ML-RPBE gives the (111) face of orthorhombic Sn2C [Pbcn, #60] a RPBE adsorption energy of O of 0.15 eV.
ML-RPBE gives the (110) face of cubic ScTc [Pm-3m, #221] a RPBE adsorption energy of S of -3.08 eV.